- monoclinic lanthanum disulfide (LaS2) in #14, (001) surface plane, from the bulk band edges: ML-HSE ionization energy 4.67 eV